Surrogate-model predictions

[estimated hybrid DFT (HSE06)] monoclinic HfO2, Lu-Mn pair (Lu_Hf–Mn_i) (remark: shallow levels aren't counted): transition level above valence band (-1/-2) = 4.66 eV
[surrogate hybrid DFT (HSE06)] Si, Ag-vacancy complex (Ag_Si–v_Si) (remark: shallow levels aren't counted): transition level above valence band (+1/0) = 0.14 eV